Approximate values from a learned model for materials that may not exist (not calculations).

orthorhombic In (Cmce), dilute substitutional molybdenum (Mo$_{In}$) | ML-r2SCAN+rVV10 | ΔH$_{sol}$ (elemental solute reference) 1.84 eV